ML-HSE06 predicts that a nitrogen monovacancy (V_{N}) in La3N4H3 (space group I4mm) (remark: further charges may be stable) has a (+/0) CTL above the VBM of 1.91 eV.
ML-r2SCAN with HSE06 band edges gives Gd on Li's site in Li8N2Se (space group I41md) (remark: further charges may be stable; 4f levels left out) a (+/0) CTL above the VBM of 2.84 eV.
ML-HSE06 predicts that hydrogen at an interstitial site (H_{i}) in AgBSeS (space group Cc) (remark: further charges may be stable) has a (+/0) CTL above the VBM of 0.93 eV.
ML-HSE06 predicts that carbon at the oxygen position (C_{O}) in BaTi2O10P2 (space group P21/c) (remark: further charges may be stable) has a (+/0) CTL above the VBM of 3.47 eV.
ML-HSE06 predicts that tungsten at the tantalum position (W_{Ta}) in GeTaO4 (space group Imma) (remark: further charges may be stable) has a (+/0) CTL above the VBM of 2.25 eV.
ML-HSE06 gives lithium at the cadmium position (Li_{Cd}) in Cr3CdS4 (space group Pmn21) (remark: further charges may be stable) a (+/0) CTL above the VBM of 0.09 eV.
ML-DD-RSH-CAM gives indium at the cadmium position (In_{Cd}) in ordered Cd0.875Zn0.125Te (space group F-43m) (remark: further charges may be stable) a (+/0) CTL above the VBM of 1.96 eV.
ML-HSE06 gives fluorine at the selenium position (F_{Se}) in CuYSe2 (space group C2/m) (remark: further charges may be stable) a (+/0) CTL above the VBM of 1.84 eV.
ML-r2SCAN+rVV10 with HSE06 band edges gives arsenic at the tellurium position (As_{Te}) in Rb2Te3 (space group Pnma) (remark: further charges may be stable) a (+/0) CTL above the VBM of 0.14 eV.
ML-HSE06 predicts that chlorine at the oxygen position (Cl_{O}) in tin dioxide (space group P42/mnm) (remark: further charges may be stable) has a (+/0) CTL above the VBM of 2.85 eV.
ML-r2SCAN+rVV10 with HSE06 band edges predicts that aluminum at the magnesium position (Al_{Mg}) in ordered Mg0.75Hg0.25Se (space group P-43m) (remark: further charges may be stable) has a (+/0) CTL above the VBM of 2.30 eV.
ML-DD-RSH-CAM predicts that As vacancy in BaCa2SbAs (space group P4mm) (remark: further charges may be stable) has a (+/0) CTL above the VBM of 2.10 eV.